| formula | space group | case | method | remark | result |
|---|---|---|---|---|---|
| hafnium oxide (HfO₂) | Pca2₁ | hydrogen interstitial | ML-r2SCAN with HSE06 band edges | further charges may be stable | donor level (0/+) above E_v 4.13 eV |
| radium copper oxide (Ra₂Cu₃O₅) | Cmmm | at a temperature of 300 K | ML-r²SCAN | - | lattice thermal conductivity κ_pure of isotopically pure material 4.6 W m-1 K-1 |
| junction between β-AlGaO₃ and β-In₀.₂₅Ga₁.₇₅O₃, (001) orientation, at the in-plane lattice constant of β-In₀.₂₅Ga₁.₇₅O₃ | - | - | an ML model of a dielectric-dependent hybrid with spin–orbit coupling | this method failed a lab check | valence-band edge of the first layer above that of the second layer -0.06 eV |
| copper palladium platinum oxide (Cu₅Pd₂Pt₂O₁₂) | Pm | - | ML-r2SCAN+U | - | ħω_p 1.00 eV |
| Pd3Pt4Cu | C2/m | - | ML-r²SCAN | without LO-TO splitting | ω_max(Γ) 228 cm-1 |
| Fr2Lu2O7 | C2/m | - | ML-r²SCAN | - | hole effective mass m_h* 3.5 m_e |
| P21/c La2SiO5(10-1) on P-3m1 La2O3(0001) | - | - | ML-r2SCAN+rVV10 with HSE06 band edges | - | valence-band edge of the film above that of the substrate -0.45 eV |
| calcium tantalum oxide (Ca₂TaO₃) | C2/m | - | ML-r²SCAN | - | optical dielectric constant 6.43 |
| LaScO3/KTaO3 on KNbO3(001) | - | - | an ML model of a dielectric-dependent hybrid with spin–orbit coupling | this method failed a lab check | conduction-band edge of the second layer above that of the first layer -2.57 eV |
| lanthanum silicide (LaSi₂) | Fd3̄m | - | ML-PBEsol with spin–orbit coupling | - | room-temperature resistivity 21.5 μΩ·cm |
| junction between In₀.₆₂₅Al₀.₃₇₅P and In₀.₈₇₅Ga₀.₁₂₅As, (001) orientation, at the in-plane lattice constant of GaAs | - | - | ML-HSE06 with spin–orbit coupling | this method failed a lab check | conduction-band edge of the second layer above that of the first layer -0.90 eV |
| intermetallic Mn₂Fe₂₁Ga₆ | Fm3̄m | (111) slab | ML-r²SCAN | - | work function φ 4.24 eV |
| a-SiO₂/a-HfO₂ interface with Eu–Ti oxide interlayer (cation ratio 50:50, total cation dose 3.6×10¹⁴ cm⁻²) | - | - | ML-r²SCAN | a learned potential made the glass; this method failed a lab check; the HfO2 is largely crystalline | change in threshold voltage -0.224 V |
| dysprosium hafnium oxide (Dy₂HfO₅) | P1̄ | pair of Hf_Dy and Dy_Hf antisite defects, charge: 0 | ML-r²SCAN | - | close anti-site pair energy 0.39 eV |
| amorphous As37Sb23S25Se15 | - | - | ML-r2SCAN+D3 | a learned potential made the glass | ΔE_form -0.04 eV per atom |
| magnesium tantalum oxide (MgTa₂O₆) | Pbcn | (010) slab, from the bulk band edges | ML-r²SCAN | - | VBM depth below vacuum 7.93 eV |